Rough figures, taken from calculations and perturbed at random.

Approximate r2SCAN puts the migration energy in the (0 0 1) plane for migration of the N_S–V_S pair in bulk 2H-MoS₂ (1- charge state, unpaired electrons: 2) at about 2.24 eV.
Result for a bilayer with WSTe on top of phosphorene, approximate r²SCAN+rVV10 with HSE06 band edges level, conduction-band offset (top layer minus the bottom layer): about 1.1 eV.
The value we adopt for the approximate r2SCAN E_m in the (0 1 0) plane (upper bound) of interstitial palladium (Pdᵢ) diffusion in ordered ferroelectric Hf₀.₅Zr₀.₅O₂ (neutral charge state) is 1.23 eV.
Evaluating the ΔE for solute transfer (bulk GaAs → bulk In₀.₅Ga₀.₅P) for the Mg-on-Ga or Mg-on-In substitutional defect at the interface of In₀.₅Ga₀.₅P on (001) GaAs (impurity sheet density 1.56×10¹⁴ cm⁻²) with approximate r2SCAN gives about 0.0 eV.
In approximate PBE0, the metastable (+4/+3) charge transition level above the VBM associated with an oxygen atom occupying a nitrogen lattice site neighboring the nitrogen vacancy in wurtzite AlN (P6₃mc, hexagonal) (remark: O_N–v_N(+4) may not be converged) is about 0.53 eV.
Approximate r2SCAN puts the maximum E_saddle among steps that move the dopant for migration of the Y_In–V_In pair in zinc-blende InP (3- charge state) at 0.09 eV.
The conduction-band offset (second layer minus the first layer) for In₀.₅₆₂₅Ga₀.₄₃₇₅As₀.₈₇₅Sb₀.₁₂₅/InAsSb (Sb fraction 0.625), pseudomorphic on Al₀.₆₈₇₅Ga₀.₃₁₂₅Sb(001) (remark: a layer has next to no gap), according to approximate HSE06+SOC, is about 0.34 eV.
Checked the approximate r²SCAN+rVV10 with HSE06 band edges n-SBH for hexagonal C(0001)/cubic Ar(111) (remark: this method failed a lab check: a barrier's change between two metals on one substrate) and got about 4.1 eV.
With exchange and correlation described by approximate HSE06, the association energy (isolated defects minus complex) for neutral pair from neutral constituents for a magnesium atom occupying a gallium lattice site neighboring the gallium vacancy in zinc-blende GaAs (remark: Mg_Ga–v_Ga(0) can rearrange into a lower defect; the host may rearrange around Mg_Ga–v_Ga(0); Mg_Ga–v_Ga can rearrange into a lower defect; v_Ga can rearrange into a lower defect) is about 1.31 eV.
With approximate r²SCAN+rVV10 with HSE06 band edges, the conduction-band offset (film minus the substrate) for the tetragonal MgF₂(101)/orthorhombic InGaN₂(110) [wurtzite (10-10)] interface is 3.91 eV.
The approximate r2SCAN data give the unrelaxed work of separation for crystalline MoRe deposited on ZrO₂, interfacial oxygen 7 nm⁻² (remark: a learned potential made the glass) as 3.08 J m-2.
Result for an oxygen atom occupying a nitrogen lattice site neighboring a scandium atom occupying a gallium lattice site in hexagonal GaN, approximate r2SCAN level, ΔE relative to the closest pair (lowest found, q = +1, d = 3.23 Å): about 0.58 eV.
The table lists the approximate r²SCAN+rVV10 with HSE06 band edges valence-band offset (film minus the substrate) for the cubic GaP(110)/cubic Cu₂O(110) interface as about -0.6 eV.
Note that the approximate r2SCAN binding energy of the solute-vacancy pair (positive when bound) for Ta migration by the vacancy mechanism in Ag (Fm-3m, fcc, on Ag's site, paired with a vacancy of Ag) (remark: The lowest form has the vacancy as far from the guest as the definition allows, so they may repel, and be kept together only by the definition) is 0.0 eV.
The value we adopt for the approximate HSE06 association energy (isolated defects minus complex) for neutral pair from neutral constituents of a barium atom occupying a hafnium lattice site neighboring a sulfur atom occupying an oxygen lattice site in monoclinic HfO₂ (P2₁/c, monoclinic) (remark: the host may rearrange around Ba_Hf(0)) is about 2.54 eV.
For a nitrogen atom occupying an oxygen lattice site neighboring an yttrium atom occupying a hafnium lattice site in polar orthorhombic HfO₂ (Pca2₁, orthorhombic), the association energy (isolated defects minus complex) for neutral pair from neutral constituents at the approximate HSE06 level of theory is about 1.5 eV.
We report the approximate HSE06 migration barrier in all three dimensions for interstitial calcium (Caᵢ) diffusion in anatase TiO₂ (2+ charge state) as 0.98 eV.
Question: For a substitutional Sb impurity (Ge or Si site) at the Ge-on-Si(111) interface (impurity sheet density 1.95×10¹⁴ cm⁻²), what is the interfacial segregation energy (Ge bulk reference) in approximate HSE06? Answer: about -0.2 eV.
